junction between In0.125Al0.75Ga0.125N and AlxGa1−xN (x = 0.5), coherently strained to (0001)-oriented GaN / ML-HSE06+SOC (remark: this method failed a lab check) / valence band offset of the first layer with respect to the second layer -0.06 eV
junction between In0.375Al0.5625Ga0.0625P and AlAs, coherently strained to (001)-oriented Si0.5Ge0.5 / ML-HSE06+SOC (remark: this method failed a lab check) / valence band offset of the first layer with respect to the second layer -0.27 eV
junction between Si0.53125Ge0.34375Sn0.125 and Si0.03125Ge0.84375Sn0.125, coherently strained to (001)-oriented Si0.25Ge0.75 / ML-HSE06+SOC (remark: this method failed a lab check) / valence band offset of the first layer with respect to the second layer -0.49 eV
In0.875Ga0.125As/In0.3125Ga0.6875As on InP(001) / ML-HSE06+SOC (remark: this method failed a lab check) / valence band offset of the first layer with respect to the second layer 0.04 eV
junction between InP and ZnS1−xTex (x = 0.75), coherently strained to (001)-oriented In0.125Al0.875Sb / ML-HSE06+SOC (remark: this method failed a lab check) / valence band offset of the first layer with respect to the second layer -0.12 eV
junction between Si1−xGex (x = 0.875) and Si1−xGex (x = 0.21875), coherently strained to (001)-oriented Si0.375Ge0.625 / ML-HSE06+SOC (remark: this method failed a lab check) / valence band offset of the first layer with respect to the second layer 0.49 eV
In0.25Al0.75As/In0.6875Al0.25Ga0.0625As0.9375P0.0625 on GaAs(001) / ML-HSE06+SOC (remark: this method failed a lab check) / valence band offset of the first layer with respect to the second layer -0.37 eV
junction between AlAs1−xSbx (x = 0.875) and In0.1875Al0.8125As0.5Sb0.5, coherently strained to (001)-oriented InAs / ML-HSE06+SOC (remark: this method failed a lab check) / valence band offset of the first layer with respect to the second layer 0.10 eV
junction between In0.5625Ga0.4375As0.875P0.125 and GaAs1−xSbx (x = 0.0625), coherently strained to (001)-oriented AlAs0.375Sb0.625 / ML-HSE06+SOC (remark: this method failed a lab check) / valence band offset of the first layer with respect to the second layer -0.25 eV
junction between Al0.25Ga0.75As0.5Sb0.5 and Al0.6875Ga0.3125As0.8125Sb0.1875, coherently strained to (001)-oriented In0.375Al0.625As / ML-HSE06+SOC (remark: this method failed a lab check) / valence band offset of the first layer with respect to the second layer 0.46 eV
junction between InxAl1−xP (x = 0.125) and In0.3125Ga0.6875As0.0625P0.9375, coherently strained to (001)-oriented AlAs0.3125P0.6875 / ML-HSE06+SOC (remark: this method failed a lab check) / valence band offset of the first layer with respect to the second layer -0.59 eV
junction between MgSe1−xTex (x = 0.125) and Cd0.8125Mg0.1875S0.9375Se0.0625, coherently strained to (110)-oriented ZnSe0.0625Te0.9375 / ML-HSE06+SOC (remark: this method failed a lab check) / valence band offset of the first layer with respect to the second layer 0.10 eV
junction between Sn and InAs1−xPx (x = 0.125), coherently strained to (001)-oriented In0.625Ga0.375P / ML-HSE06+SOC (remark: this method failed a lab check) / valence band offset of the first layer with respect to the second layer 0.44 eV
In0.625Ga0.375As0.375P0.625/GaP0.125Sb0.875 on GaAs(001) / ML-HSE06+SOC (remark: this method failed a lab check) / valence band offset of the first layer with respect to the second layer -1.10 eV
junction between AlAs0.0625P0.6875Sb0.25 and InxAl1−xP (x = 0.75), coherently strained to (001)-oriented ZnSe / ML-HSE06+SOC (remark: this method failed a lab check) / valence band offset of the first layer with respect to the second layer 0.24 eV
junction between MgS1−xSex (x = 0.0625) and In0.4375Al0.5Ga0.0625As0.25Sb0.75, coherently strained to (001)-oriented GaAs / ML-HSE06+SOC (remark: this method failed a lab check) / valence band offset of the first layer with respect to the second layer -2.49 eV
junction between CdS1−xSex (x = 0.1875) and InP, coherently strained to (001)-oriented ZnTe / ML-HSE06+SOC (remark: this method failed a lab check) / valence band offset of the first layer with respect to the second layer -0.75 eV
Ge/GaP0.3125Sb0.6875 on GaAs(110) / ML-HSE06+SOC (remark: this method failed a lab check) / valence band offset of the first layer with respect to the second layer -0.14 eV
junction between In0.5625Al0.1875Ga0.25As0.625P0.375 and ZnSe1−xTex (x = 0.8125), coherently strained to (110)-oriented InP / ML-HSE06+SOC (remark: this method failed a lab check) / valence band offset of the first layer with respect to the second layer -0.14 eV
In0.8125Ga0.1875P/InAs on GaAs0.3125Sb0.6875(110) / ML-HSE06+SOC (remark: this method failed a lab check) / valence band offset of the first layer with respect to the second layer -0.44 eV
In0.25Al0.75N/In0.25Al0.3125Ga0.4375N on GaN(0001) / ML-HSE06+SOC (remark: this method failed a lab check) / valence band offset of the first layer with respect to the second layer -0.22 eV
In0.3125Ga0.6875Sb/InAs0.75P0.1875Sb0.0625 on In0.3125Ga0.6875Sb(001) / ML-HSE06+SOC (remark: this method failed a lab check) / valence band offset of the first layer with respect to the second layer 0.44 eV
junction between Hg0.0625Mg0.9375S0.625Te0.375 and InxAl1−xAs (x = 0.5625), coherently strained to (001)-oriented In0.75Al0.25As / ML-HSE06+SOC (remark: this method failed a lab check) / valence band offset of the first layer with respect to the second layer -0.74 eV
junction between InxGa1−xAs (x = 0.1875) and In0.6875Al0.125Ga0.1875P, coherently strained to (001)-oriented Al0.5Ga0.5P / ML-HSE06+SOC (remark: this method failed a lab check) / valence band offset of the first layer with respect to the second layer 0.59 eV